Approximate values: calculated results with some random noise added.

For a system consisting of the N–vacancy pair moving on the Se sublattice in hexagonal Se2W (P63/mmc, no. 194, bulk 2H, charge state -1), the approximate DFT (r2SCAN) ΔE_m for migration in the (0 0 1) plane is about 2.96 eV.
For Na_i at the Si0.5Ge0.5/Si(110) heterointerface (sheet concentration of 0.6×10¹⁴ atoms/cm²) (remark: the alloy is an ordered stand-in), the approximate DFT (r2SCAN) interfacial segregation energy relative to bulk Si0.5Ge0.5 is about 0.03 eV.
For Cu as an interstitial at the interface of In0.5Ga0.5P on GaAs(001) (1.56×10¹⁴ per cm²), the energy change on moving the impurity from the interior of GaAs to the interior of In0.5Ga0.5P at the approximate DFT (r2SCAN) level of theory is about -0.16 eV.
In this work, the highest TS energy among impurity hops for Mg migration by the vacancy mechanism in Ga2O3 (C2/m, β-phase, on Ga's site, paired with a vacancy of Ga, charge -4) (remark: The guest and the vacancy have formal charges of one sign, so they may repel, and be kept together only by the definition) at the approximate DFT (r2SCAN) level is 1.4 eV.
We report the approximate hybrid DFT (HSE06) binding energy E_b (> 0 is attractive) for (H(i)-H(i))^× formed from H(i)^× + H(i)^× for a H–H defect pair (H(i)–H(i)) in zincblende BN as about 3.38 eV.
With approximate r2SCAN with HSE06 band edges, the barrier height Φ_Bn for the interface between CaSi2 and ZnO(0001) (remark: this method failed its lab check) is -1.0 eV.
As for the Al0.25Ga0.75As-on-GaAs(001) heterointerface, the ΔE_v (Al0.25Ga0.75As relative to GaAs) with approximate DFT (r2SCAN) comes out at about -0.02 eV.
We consider substitutional S on the Ge site at the GaAs/Ge(001) interface (sheet concentration of 1.55×10¹⁴ atoms/cm²), for which the approximate DFT (r2SCAN) interfacial segregation energy (Ge bulk reference) is -0.7 eV.
With approximate HSE06 + spin-orbit coupling, the ΔE_c (second layer relative to the first layer) for the junction between GaAs and ZnS0.625Se0.25Te0.125, coherently strained to (110)-oriented GaAs (remark: this method failed a lab check: barrier for electrons) is 0.04 eV.
The predicted three-dimensional migration energy for La migration by the interstitial mechanism in SnO2 (P42/mnm, rutile, charge +3) (remark: The lowest form's or the saddle's largest moves, in the smaller cell and then in HSE06, add up to over 0.8 Å, so HSE06's value is less sure), using approximate hybrid DFT (HSE06), is about 2.7 eV.
The approximate r2SCAN with HSE06 band edges number for the barrier height Φ_Bn of the interface between HfSi2 and Si(111), with interfacial Zr (remark: this method failed its lab check) is about 0.0 eV.
The approximate r2SCAN+rVV10 with HSE06 band edges prediction for the ΔE_c (top layer relative to the bottom layer) of a MoSSe/SnS2 heterobilayer is 1.23 eV.
Going by approximate HSE06 + spin-orbit coupling, the ΔE_c (second layer relative to the first layer) for the junction between In0.25Ga0.75As0.625P0.375 and InGaAs (In content 12.5%), coherently strained to (001)-oriented GaAs should be -0.22 eV.
We report the approximate hybrid DFT (HSE06) binding energy E_b (> 0 is attractive) for neutral pair from neutral constituents for Si on Ga's site next to Si on Ga's site in InGaZnO4 (P2/m, an ordered alloy) as about 0.0 eV.
